Surrogate-model predictions

Crystal  Space group  Case  Functional  Remark  Transition level above valence band (-4/-6) [eV]
monoclinic HfO2  P21/c  vacancy of Hf next to interstitial O  surrogate HSE06 hybrid DFT  shallow levels aren't counted  3.42